Output of a DFT surrogate:

| formula | space group | system | theory | remark | result |
|---|---|---|---|---|---|
| Al0.1875Ga0.8125As0.4375P0.5625–MgSe0.375S0.625 heterointerface, pseudomorphic on GaAs(001) | - | - | ML-HSE06 + SOC | this method failed a lab check | hole barrier from the first layer into the second 1.9 eV |
| AlSb (aluminum antimonide) | No. 186 | (21-30) surface, from the bulk band edges | ML-r2SCAN+rVV10 | - | ionization potential 5.0 eV |
| Pb (001) on a BaF2 (110) substrate | - | - | ML-r2SCAN+rVV10 with HSE06 band edges | - | electron barrier 4.0 eV |
| VBa2N3 | No. 64 | boron substituting for nitrogen (B_N) | ML-hybrid DFT (HSE06) | further charges may be stable | transition level above valence band (0/-1) 1.6 eV |
| Sc3InPd2 | No. 122 | - | ML-DFT (r2SCAN) | - | shear modulus 35 GPa |
| Ir2ScSi2 | No. 129 | Ir and Si on each other's sites, charge: 0 | ML-DFT (r2SCAN) | - | energy to exchange two nearby atoms 1.9 eV |
| Co2MgCa2SrO6 | No. 12 | - | ML-DFT (r2SCAN) | - | hole mass 4 m_e |
| In0.0625Al0.9375As/In0.25Al0.6875Ga0.0625As on AlAs(001) | - | - | ML-HSE06 + SOC | this method failed a lab check | electron barrier from the first layer into the second 0.1 eV |
| HgSrSe2 | I-42d | interstitial Se | ML-hybrid DFT (HSE06) | further charges may be stable | transition level above valence band (+1/0) 0.4 eV |
| PbAgNpI8 | No. 4 | - | ML-r2SCAN+rVV10 | - | electron effective mass 9 m_e |
| Mn8Mg14YRa7O46 | No. 18 | - | ML-r2SCAN+U and HSE06 | - | static dielectric constant 15 |
| Fe2TeO3Cl2 | No. 11 | Cl and Te on each other's sites, charge: 0 | ML-DFT (r2SCAN) | - | energy to exchange two nearby atoms 3.5 eV |
| GaP0.875As0.125–Al0.1875Ga0.8125P0.875Sb0.125 heterointerface, pseudomorphic on GaP(001) | - | - | ML-HSE06 + SOC | this method failed a lab check | electron barrier from the first layer into the second -0.2 eV |
| VSc3O7 | No. 160 | - | ML-hybrid DFT (HSE06) | - | electronic permittivity 3.8 |
| CH10BFN2O6P2 | No. 63 | - | ML-r2SCAN+rVV10 | - | hole mass 9 m_e |
| Pd5V2Lu2O14 | No. 145 | - | ML-DFT (r2SCAN) | - | electron effective mass 3 m_e |